{"compound": "LaMoN₃ (lanthanum molybdenum nitride)", "space_group": "Ama2, orthorhombic", "method": "ML-r2SCAN", "distance to the next valence band [eV]": 0.317}
{"compound": "K₄CaH₆ (potassium calcium hydride)", "space_group": "Cmcm, orthorhombic", "method": "ML-r2SCAN", "distance to the next valence band [eV]": 0.003}
{"compound": "SrP₅ (strontium phosphide)", "space_group": "P2₁, monoclinic", "method": "ML-r2SCAN", "distance to the next valence band [eV]": 0.048}
{"compound": "Rb₂Rh₂PdO₆ (rubidium rhodium palladium oxide)", "space_group": "C2/m, monoclinic", "method": "ML-r2SCAN", "distance to the next valence band [eV]": 0.065}
{"compound": "RbTlCu2Se2", "space_group": "Amm2", "method": "ML-r²SCAN+rVV10", "distance to the next valence band [eV]": 0.426}
{"compound": "AgCuO₂Sc₂Se₂", "space_group": "P-4m2, tetragonal", "method": "ML-r2SCAN", "distance to the next valence band [eV]": 0.015}
{"compound": "CaGa2P2", "space_group": "P2/m", "method": "ML-r2SCAN", "distance to the next valence band [eV]": 0.520}
{"compound": "H₁₄N₂₀P₂", "space_group": "C2/c, monoclinic", "method": "ML-r²SCAN+rVV10", "distance to the next valence band [eV]": 0.003}
{"compound": "B₂O₆Rb₂Ti", "space_group": "C2/m, monoclinic", "method": "ML-r2SCAN", "distance to the next valence band [eV]": 0.188}
{"compound": "C16H15SrP2Pd", "space_group": "C2/c", "method": "ML-r²SCAN+rVV10", "distance to the next valence band [eV]": 0.010}
{"compound": "Na(C₂H₅O₂Bi)(BiO₃)", "space_group": "Cc, monoclinic", "method": "ML-r2SCAN", "distance to the next valence band [eV]": 0.031}
{"compound": "C₅H₁₂Br₃Au₂N", "space_group": "P-1, triclinic", "method": "ML-r²SCAN+rVV10", "distance to the next valence band [eV]": 0.038}
{"compound": "Be₄Ge₆H₆O₁₉", "space_group": "R-3, rhombohedral", "method": "ML-r2SCAN", "distance to the next valence band [eV]": 0.002}
{"compound": "F₂OSe", "space_group": "Pnna, orthorhombic", "method": "ML-r²SCAN+rVV10", "distance to the next valence band [eV]": 0.002}
{"compound": "C₁₄H₁₈N₆", "space_group": "Fm-3m, cubic", "method": "ML-r²SCAN+rVV10", "distance to the next valence band [eV]": 0.000}
{"compound": "K3La3HfSe8", "space_group": "R-3m", "method": "ML-r²SCAN+rVV10", "distance to the next valence band [eV]": 0.000}
{"compound": "CLiO₄S₂", "space_group": "F-43m, cubic", "method": "ML-r2SCAN", "distance to the next valence band [eV]": 0.000}
{"compound": "C6H22Cl2O6P2", "space_group": "P21/c", "method": "ML-r²SCAN+rVV10", "distance to the next valence band [eV]": 0.001}
{"compound": "CaGe₃O₈Zn", "space_group": "P-1, triclinic", "method": "ML-r2SCAN", "distance to the next valence band [eV]": 0.054}
{"compound": "Cs₃O₉P₂Sb", "space_group": "P2₁2₁2₁, orthorhombic", "method": "ML-r2SCAN", "distance to the next valence band [eV]": 0.000}
{"compound": "NaCd₂AlF₈ (sodium cadmium aluminum fluoride)", "space_group": "Cmmm, orthorhombic", "method": "ML-r2SCAN", "distance to the next valence band [eV]": 0.034}
{"compound": "BrInSnTe", "space_group": "P3m1, trigonal", "method": "ML-r²SCAN+rVV10", "distance to the next valence band [eV]": 1.005}
{"compound": "AlSiTe₃", "space_group": "C2/m, monoclinic", "method": "ML-r²SCAN+rVV10", "distance to the next valence band [eV]": 0.055}
{"compound": "B₃Dy₉O₄₅Se₃Te₈", "space_group": "P6₃, hexagonal", "method": "ML-r2SCAN", "distance to the next valence band [eV]": 0.000}